Formula  Method  Remark  Density [g/cm³]
In6Ge10Sb84 glass  ML-r²SCAN+rVV10  a learned potential made the glass  6.06
(TeO2)0.71(Ta2O5)0.226(Al2O3)0.065 glass  ML-r²SCAN+rVV10  a learned potential made the glass  6.05
Fe58Ni23B19 glass  ML-DFT-r2SCAN  a learned potential made the glass  7.65
As8Te92 glass  ML-r²SCAN+rVV10  a learned potential made the glass  5.70
amorphous Zr50Li50 oxide  ML-r²SCAN+rVV10  a learned potential made the glass  4.40
Ga25Ge9Se66 glass  ML-r²SCAN+rVV10  a learned potential made the glass  4.52
(Li2O)0.83(Lu2O3)0.17 glass  ML-r²SCAN+rVV10  a learned potential made the glass  4.17
(Ga2O3)0.531(ZnO)0.344(SnO2)0.094(In2O3)0.031 glass  ML-r²SCAN+rVV10  a learned potential made the glass  5.47